Estimated by a model fitted to DFT

1. HfO2 (Pca21), Fe on the Hf sublattice and one Sc atom in place of a host Hf atom on neighbouring sites: ML-estimated HSE06 (remark: shallow levels aren't counted) position of the +1/0 level above the VBM 0.73 eV